monoclinic CoHf3Si10Ti3Zn3 (Cm); ML-DFT (PBEsol); modulus of rigidity (G): 94 GPa
orthorhombic CdS3Zn2 (Cmc21); ML-r2SCAN meta-GGA; modulus of rigidity (G): 27.8 GPa
LuZrFe8B2 (P6/mmm); ML-r2SCAN meta-GGA; modulus of rigidity (G): 94 GPa
CeSi3H12C3Br5 (Pbca); ML-r²SCAN+rVV10; modulus of rigidity (G): 7.3 GPa